Machine-learning estimates, not calculations

Formula, Space group, Case, Functional, Remark, Result
cubic Y2O3, Ia-3, As on O's site next to Ta on Y's site, surrogate hybrid DFT (HSE06), shallow levels aren't counted, (+2/+1) CTL above the VBM 2.04 eV
zinc blende cadmium telluride, F-43m, "interstitial Mo diffusion, q=+3", ML-DFT (r2SCAN), -, migration barrier 1.01 eV
hexagonal lanthanum oxide, -, complex formed by a Li atom occupying a La lattice site and H at an interstitial site, surrogate hybrid DFT (HSE06), -, binding energy of the complex (energy cost of separating the pair) for Li_La′′ + H_i• ⇌ (Li_La–H_i)′ 0.99 eV
gallium antimonide-I, -, complex formed by a Sc atom occupying a Ga lattice site and N at an interstitial site, ML-hybrid DFT (HSE06), -, binding energy of the complex (energy cost of separating the pair) for Sc_Ga× + N_i• ⇌ (Sc_Ga–N_i)• 0.3 eV
4H-SiC, P63mc, Te on Si's site next to Zr on C's site, ML-predicted hybrid DFT (HSE06), shallow levels aren't counted, (+4/+3) CTL below the CBM 2.91 eV
cubic gallium arsenide, -, complex formed by a Sn atom occupying a Ga lattice site and Cl at an interstitial site, surrogate hybrid DFT (HSE06), shallow levels aren't counted, (+2/0) CTL below the CBM 1.01 eV
monoclinic gallium oxide, -, complex formed by an As atom occupying an O lattice site and an I atom occupying an O lattice site, surrogate hybrid DFT (HSE06), -, binding energy of the complex (energy cost of separating the pair) for Fermi level in the middle of the gap 0.22 eV
wurtzite gallium nitride, P63mc, "interstitial O diffusion, q=+2", estimated DFT (r2SCAN), -, migration barrier 1.91 eV
HfZrO4 (HZO), Pc, "complex formed by Cu at an interstitial site and F at an interstitial site, an ordered alloy", ML-hybrid DFT (HSE06), -, binding energy of the complex (energy cost of separating the pair) for Cu_i•• + F_i′ ⇌ (Cu_i–F_i)• 0.64 eV
YF3, Pnma, "Cu migration by the interstitial mechanism, orthorhombic, charge +1", estimated DFT (r2SCAN), -, migration barrier 0.91 eV
monoclinic hafnium oxide, P21/c, complex formed by an In atom occupying a Hf lattice site and a La atom occupying a Hf lattice site, surrogate hybrid DFT (HSE06), shallow levels aren't counted, (0/−2) CTL above the VBM 1.31 eV
zinc blende indium phosphide, F-43m, "interstitial Hf diffusion, q=0", surrogate DFT (r2SCAN), -, migration barrier 1.35 eV